Neural-network predictions for materials that may not exist

* P-6m2 GaSe(0001) on I41md TaP(001): ML-r2SCAN+rVV10 (remark: this method failed a lab check) ideal work of separation (W_sep) 1.88 J/m2